Properties predicted by machine learning for materials that may not exist (not first-principles results)

With ML-HSE06 with spin–orbit coupling, we obtain for In0.1875Al0.6875Ga0.125N/In0.25Al0.375Ga0.375N on GaN(0001) (remark: this method failed a lab check) an electron barrier from In<sub>0.1875</sub>Al<sub>0.6875</sub>Ga<sub>0.125</sub>N into In<sub>0.25</sub>Al<sub>0.375</sub>Ga<sub>0.375</sub>N of -0.49 eV.